Rough figures, taken from calculations and perturbed at random.

Density functional theory with approximate r²SCAN+rVV10 with HSE06 band edges puts the valence band offset of GeBi2Te4 with respect to HfS2 for HfS2 on GeBi2Te4 (remark: this method failed a lab check: barrier for holes) at 1.2 eV.
What does approximate DFT-r2SCAN give for the monovacancy formation energy of diffusion of the W_Ta-V_Ta complex in Ta (Im-3m, No. 229, bcc)? 3.2 eV.
Property: Φ_Bp; system: NbN deposited on 4H-SiC (000-1) (remark: this method failed its lab check); approximate r²SCAN with HSE06 band edges value: 1.8 eV.
The predicted segregation energy at the most favorable site for Y in the Cu matrix (T = 450 K), using approximate DFT-r2SCAN, is about -1.72 eV.
For Bi in place of Ge or Si at the interface of Ge on Si(110) (0.8×10¹⁴ per cm²), the E(impurity at interface) − E(impurity in bulk Ge) expected from approximate DFT-r2SCAN is about 0.06 eV.
For substitutional Al on the Ga or In site at the In0.25Ga0.75As/GaAs(001) heterointerface (2D concentration of 1.56×10¹⁴ atoms per cm²), the energy change on moving the impurity from the main interface site to the Ga site in the bulk of In0.25Ga0.75As expected from approximate DFT-HSE06 is about 0.00 eV.
